Estimates, from a fitted model

This thesis concerns AmAs2Ag4, which has an ML-estimated volume per atom of 19.37 Å³.
"hexagonal USi2Pt3 (space group P6/mmm, no. 191)","ML-estimated volume per atom","15.91 Å³"